{"compound": "TiO2-doped SrO glass (22 mol% TiO2)", "method": "ML-r2SCAN with HSE06's shift", "remark": "a learned potential made the glass; this method failed a lab check", "estimated Tauc gap [eV]": 4.41}
{"compound": "HfO2-ZrO2-SiO2 glass (40 mol% ZrO2 and 6 mol% SiO2, balance HfO2)", "method": "ML-r2SCAN with HSE06's shift", "remark": "a learned potential made the glass; this method failed a lab check", "estimated Tauc gap [eV]": 5.27}
{"compound": "CoZrSnO6", "space_group": "#102", "method": "ML-r2SCAN+U+rVV10", "estimated band-gap energy [eV]": 0.85}
{"compound": "SeO2F2", "space_group": "#14", "method": "ML-r2SCAN", "estimated band-gap energy [eV]": 4.08}
{"compound": "FrNaMgBe3Te5", "space_group": "#2", "method": "ML-r2SCAN+rVV10", "m_e* [m_0]": 0.61}
{"compound": "apatite-type Sr10(PO4)6S", "method": "ML-r2SCAN", "orientation-averaged linear expansion coefficient α(300 K) [ppm/K]": 11.7}
{"compound": "ZrNi3ZnGa", "space_group": "#10", "method": "ML-r2SCAN", "estimated band-gap energy [eV]": 0.00}
{"compound": "Al2O3-La2O3-SiO2 glass (37.4 mol% SiO2 and 23.6 mol% La2O3, balance Al2O3)", "method": "ML-r2SCAN+rVV10", "remark": "a learned potential made the glass", "formation energy [eV atom⁻¹]": -3.35}
{"compound": "BaSr3Mg4Ru8O32", "space_group": "P-3", "method": "ML-r2SCAN", "hole mass [m_0]": 20.5}
{"compound": "BaGeO3/KTaO3 on PbSnO3(001)", "method": "an ML model of a dielectric-dependent hybrid with spin–orbit coupling", "remark": "this method failed a lab check", "CBO (second layer − the first layer) [eV]": 1.70}
{"compound": "Ti(10-11) contact to monolayer BiOBr", "method": "ML-r2SCAN+rVV10", "W_ad (unrelaxed) [J m-2]": 2.18}
{"compound": "amorphous Te63N37 at 2.373 g/cm³", "method": "ML-r2SCAN", "remark": "a learned potential made the glass", "static relative permittivity": 27.3}
{"compound": "Ta2O5-Bi2O3-BaO-TiO2 glass (34.7 mol% Bi2O3, 18.6 mol% BaO and 11.9 mol% TiO2, balance Ta2O5)", "method": "ML-r2SCAN with HSE06's shift", "remark": "a learned potential made the glass; this method failed a lab check", "estimated Tauc gap [eV]": 3.94}
{"compound": "Pt2Cu5Ge", "space_group": "#55", "method": "ML-r2SCAN", "plasma frequency [eV]": 4.98}
{"compound": "amorphous In51Zn37Sn8Zr4 oxide", "method": "ML-r2SCAN", "remark": "a learned potential made the glass", "static relative permittivity": 15.6}
{"compound": "P-3m1 SnS2(0001) on F-43m SiGe(110)", "method": "ML-r2SCAN+rVV10 with HSE06 band edges", "VBO (film − the substrate) [eV]": -1.33}